Formula & Symmetry & Case & Method & Result \\
\hline
Sc$_{12}$Co$_{33}$Si$_{16}$Ir$_{11}$ & I4/mmm & - & ML-DFT-r2SCAN & reflectivity for light of wavelength 633 nm 52.6 % \\
SnNbO$_{3}$F & P2$_{1}$/c & - & ML-r2SCAN+rVV10 & effective mass of electrons along the crystallographic c axis 1.40 m_0 \\
AlNi$_{2}$ & Fddd & - & ML-DFT-r2SCAN & mean imaginary part of the interband dielectric function from 800 to 2500 nm 46.7 \\
Ba$_{3}$Y$_{2}$Si$_{3}$O$_{12}$ & Ia-3d & - & ML-DFT-r2SCAN & density 4.96 g/cm³ \\
MnFeIr$_{4}$Cr$_{2}$ & P4/mmm & - & ML-DFT-r2SCAN & stiffness matrix element C$_{44}$ 184.4 GPa \\
Sr$_{2}$Pt$_{3}$ & Cmce & - & ML-DFT-r2SCAN & mean imaginary part of the interband dielectric function from 800 to 2500 nm 22.8 \\
K10O3Br4 & I4/mmm & - & ML-r2SCAN+rVV10 & electron effective mass for density of states calculations 0.41 m_0 \\
MgAg (110)/Ba$_{2}$Bi$_{2}$O$_{5}$ (100) stack & - & - & ML-r2SCAN+rVV10 & shortest nearest-neighbour distance across the interface 1.93 Å \\
AlTi$_{4}$N$_{3}$ (0001)/PtSn (10-10) stack & - & - & ML-r2SCAN+rVV10 & Φ(film) − Φ(substrate) 0.37 eV \\
YScGaBiO$_{6}$ & P2$_{1}$2$_{1}$2$_{1}$ & absolute temperature 300 K & ML-DFT-r2SCAN & 100 × κ$_{C}$/(κ$_{P}$ + κ$_{C}$) 22.3 \\
La$_{2}$Be$_{2}$SiO$_{7}$ & P-42$_{1}$m & - & ML-DD-r2SCANH with spin-orbit coupling & smallest vertical gap relative to the band gap E$_{g}$, both from DD-r2SCANH 0.042 eV \\
BaMg$_{2}$In$_{4}$Fe & R-3m & - & ML-DFT-r2SCAN & highest plasma frequency ω$_{p}$ in any direction 3.71 eV \\
GaAs/In0.6875Ga0.3125P on GaAs0.75Sb0.25(001) & - & - & ML-HSE06 + SOC & estimated bandgap of the first layer 1.01 eV \\
WSe$_{2}$ (0001)/BaTiSi$_{3}$O$_{9}$ (0001) stack & - & - & ML-r2SCAN+rVV10 & interfacial dipole energy -0.19 eV \\
SmAuAs$_{2}$ & Cmce & - & ML-DFT-r2SCAN & width of the photon-energy range with hyperbolic dispersion 0.511 eV \\
Na2W2O7 & C2/m & - & ML-DFT-r2SCAN & density 5.16 g/cm³ \\
Hf6In7Ga2Cu16Pd2 & I-4m2 & - & ML-DFT-r2SCAN & density of states at the Fermi energy 0.268 per eV per atom \\
Al$_{3}$AsO$_{6}$ & P2 & - & ML-DFT-r2SCAN & cohesive energy per atom 5.83 eV/atom \\
NaBaFeF$_{6}$ & P2$_{1}$2$_{1}$2$_{1}$ & absolute temperature 300 K & ML-r2SCAN+U & phonon thermal conductivity 0.85 W/m-K \\
BaCaMg$_{2}$Ge$_{2}$ & P4mm & - & ML-DFT-r2SCAN & stiffness matrix element C$_{44}$ 26.7 GPa \\
Pt$_{5}$InBi & P4/mmm & neutral vacancy on the Pt sublattice (VPt), Pt-rich regime & ML-DFT-r2SCAN & formation energy of the unrelaxed defect 0.76 eV \\
CaCoV$_{4}$ & R3 & - & ML-DFT-r2SCAN & lowest plasma frequency ω$_{p}$ 1.53 eV \\
Y$_{3}$Co$_{2}$ & P4/mbm & - & ML-DFT-r2SCAN & resistivity × MFP, worst axis 60 ×10⁻¹⁶ Ω m² \\
Sc3TiGa5 & P-62m & - & ML-DFT-r2SCAN & reflectivity for light of wavelength 650 nm 51.3 % \\